Na3PuNbNiF12 (P2_1/c, No. 14) | ML-r2SCAN+U shifted to the HSE06 gap | refractive index for 589 nm light polarised parallel to the c-axis 1.54
Na3P3O6N3H3·H2O (C2, No. 5) | ML-r2SCAN | E_coh per atom 4.38 eV/atom
AlFe19Ge2Ru (R-3m, No. 166) | ML-r2SCAN | bulk modulus 162 GPa
LaPd4Si2 (P42/mnm) | ML-r2SCAN | interband ε_2 at 1.5 eV 23.3
La3YSe6 (P2_1/c, No. 14) | ML-r2SCAN+rVV10 | SOC-corrected formation energy -2.27 eV/atom
La8NiAu2 (C2/m, No. 12) | ML-r2SCAN | mean interband ε″ (800–2500 nm) 53.4
Y2CoRhZn (Imm2, No. 44) | ML-r2SCAN | stiffness matrix element C66 36.0 GPa
Fd-3m YRh2(111) on Fd-3m LaNi2(100) | ML-r2SCAN+rVV10 | ΔΦ (YRh2 relative to LaNi2) 0.17 eV